Surrogate-model predictions

When P63/mmc Pr(0001) on Fd-3m Si(100) is calculated with estimated r2SCAN+rVV10 (remark: this method failed a lab check: work of separation), the work of separation per unit area is 2.8 J/m2.
When monoclinic BaTi₂O₅(001) grown on tetragonal MnO₂(110) is calculated with estimated r2SCAN+rVV10, the work of separation per unit area is 0.8 J/m2.
We ran estimated r2SCAN+rVV10 on hexagonal Be(101̄0) grown on tetragonal Bi₂O₂Se(112) (remark: this method failed a lab check: work of separation) and found that its work of separation per unit area is 1.6 J/m2.
When MgCu2-type HfMo₂(110) grown on tetragonal Si₃Ge(112) [diamond structure (110)] is calculated with estimated r2SCAN+rVV10 (remark: this method failed a lab check: work of separation), the work of separation per unit area is 4.4 J/m2.
When orthorhombic ZrPtGe(101) grown on orthorhombic Ti₆Ge₅(010) is calculated with estimated r2SCAN+rVV10, the work of separation per unit area is 2.9 J/m2.
When hexagonal FeSn(101̄0) grown on hexagonal K₃Bi(0001) is calculated with estimated r2SCAN+rVV10 (remark: this method failed a lab check: work of separation), the work of separation per unit area is 0.7 J/m2.
We ran estimated r2SCAN+rVV10 on Pt₃Sn(111) in contact with YPO₄(100) (zircon structure) (remark: this method failed a lab check: a work of adhesion's change between two substrates) and found that its interface separation energy is 0.7 J/m2.
When RuAl(110) in contact with SnO₂(110) (rutile structure) is calculated with estimated r2SCAN+rVV10 (remark: this method failed a lab check: a work of adhesion's change between two substrates), the interface separation energy is 2.3 J/m2.